Al0.8B0.2N? ML-estimated direct energy gap is 6.62 electron volts.
Zr0.9Ce0.1O2 (P42/nmc)? ML-estimated direct energy gap is 3.70 electron volts.